Surrogate-model predictions

surrogate r2SCAN+rVV10 predicts that P-3m1 ZrS2(0001) on P-3m1 PtS2(0001) has a work of separation of 0.35 J/m².
surrogate r2SCAN+rVV10 gives the orthorhombic NiGe (001)/hexagonal LaCu2 (0001) interface a work of separation of 2.78 J/m².
surrogate r2SCAN+rVV10 gives Im-3m W(110) on Fd-3m YRh2(111) a work of separation of 4.05 J/m².
surrogate r2SCAN+rVV10 gives the body-centered tetragonal In (001)/tetragonal W5Si3 (101) interface a work of separation of 2.26 J/m².
surrogate r2SCAN+rVV10 gives the cubic ZnGa2O4 (100)/tetragonal LaOF (100) interface a work of separation of 1.5 J/m².
surrogate r2SCAN+rVV10 predicts that P4/mmm TiAl(001) on P63/mmc Ti2InN(0001) has a work of separation of 4.41 J/m².
surrogate r2SCAN+rVV10 predicts that the hexagonal Mg (10-10)/tetragonal NbPd3 (101) interface has a work of separation of 3.04 J/m².
surrogate r2SCAN+rVV10 gives P-3m1 Pd3P2S8(0001) on R-3m NaErS2(0001) a work of separation of 0.28 J/m².
surrogate r2SCAN+rVV10 gives P6/mmm NbB2(0001) on Fm-3m SrCl2(111) (remark: this method failed a lab check: work of separation) a work of separation of 0.69 J/m².
surrogate r2SCAN+rVV10 predicts that the cubic Ca (110)/rhombohedral RbErO2 (10-14) interface (remark: this method failed a lab check: work of separation) has a work of separation of 0.87 J/m².
surrogate r2SCAN+rVV10 predicts that P6/mmm ThIr5(0001) on R-3m MoB2(10-14) has a work of separation of 4.36 J/m².
surrogate r2SCAN+rVV10 gives the L12 VRh3 (100)/cubic ZrO2 (110) interface (remark: this method failed a lab check: work of separation) a work of separation of 2.32 J/m².